Estimated by a model fitted to DFT

Q: What does ML-r2SCAN+rVV10 give for I4/mcm Mo5Si3(110) on Fm-3m Ar(111) (remark: this method failed a lab check: work of separation)?
A: The work of separation is 0.21 J/m².

Task: estimate the ML-r2SCAN+rVV10 result for the P6/mmm ScB2(0001)/Cmm2 V2MoO8(010) interface (remark: this method failed a lab check: work of separation).
Answer: work of separation 4.97 J/m²

Q: What does ML-r2SCAN+rVV10 give for Al(001) on HfSiO4(100) (zircon structure) (remark: this method failed a lab check: a work of adhesion's change between two substrates)?
A: The work of separation is 0.85 J/m².

Q: What does ML-r2SCAN+rVV10 give for the P-6m2 WN(0001)/Pmc21 AlInN2(010) [wurtzite (10-10)] interface (remark: this method failed a lab check: work of separation)?
A: The work of separation is 3.94 J/m².

Task: estimate the ML-r2SCAN+rVV10 result for the Im-3m Mo(111)/R-3m RbYS2(10-11) interface (remark: this method failed a lab check: work of separation).
Answer: work of separation 1.1 J/m²

Q: What does ML-r2SCAN+rVV10 give for the Pm-3m BaSnO3(110)/R-3m Sr2NBr(10-14) interface?
A: The work of separation is 0.94 J/m².

Task: estimate the ML-r2SCAN+rVV10 result for the Pm-3m ZrRu(110)/Fm-3m NiSi2(111) interface.
Answer: work of separation 3.77 J/m²

Task: estimate the ML-r2SCAN+rVV10 result for the I4/mcm Ir3Si(101)/Pm-3m HoTl(111) interface.
Answer: work of separation 3.85 J/m²